ML-r2SCAN gives Ba7Ag2Ir2SO7 (space group R3m) a binding energy per atom relative to free atoms (SOC included) of 4.95 eV atom⁻¹.
ML-r2SCAN gives Rb2RaNb2O7 (space group I4/mmm) a binding energy per atom relative to free atoms (SOC included) of 5.80 eV atom⁻¹.
ML-r2SCAN predicts that Y12Co6In (space group Im-3) has a binding energy per atom relative to free atoms (SOC included) of 4.31 eV atom⁻¹.
ML-r2SCAN predicts that InRe2O6 (space group P21/c) has a binding energy per atom relative to free atoms (SOC included) of 5.50 eV atom⁻¹.
ML-r2SCAN+rVV10 predicts that BeGa2SiAs4 (space group I-42m) has a binding energy per atom relative to free atoms (SOC included) of 3.73 eV atom⁻¹.
ML-r2SCAN predicts that Lu15SnO24 (space group C2) has a binding energy per atom relative to free atoms (SOC included) of 7.02 eV atom⁻¹.
ML-r2SCAN predicts that Bi3Te5RhS3 (space group C2/m) has a binding energy per atom relative to free atoms (SOC included) of 2.77 eV atom⁻¹.
ML-r2SCAN+rVV10 gives C20In18F8I2N4O2 (space group P-1) a binding energy per atom relative to free atoms (SOC included) of 4.95 eV atom⁻¹.
ML-r2SCAN gives Zr7ScB4C4 (space group P2_1/c) a binding energy per atom relative to free atoms (SOC included) of 7.05 eV atom⁻¹.
ML-r2SCAN+rVV10 gives (NH4)2OsCl6 (space group Fm-3m) a binding energy per atom relative to free atoms (SOC included) of 3.33 eV atom⁻¹.
ML-r2SCAN predicts that sodium plumbate (Na2PbO3) (space group C2) has a binding energy per atom relative to free atoms (SOC included) of 3.48 eV atom⁻¹.
ML-r2SCAN predicts that VHf2Rh5 (space group Pbam) has a binding energy per atom relative to free atoms (SOC included) of 6.19 eV atom⁻¹.